Compound, Symmetry, Method, Result
TiNbCP, I4mm, ML-r²SCAN, shear modulus 149 GPa
Ta12MnAl3Re3Os9(10-11), P-6m2, ML-r²SCAN+rVV10, surface energy 3.4 J/m2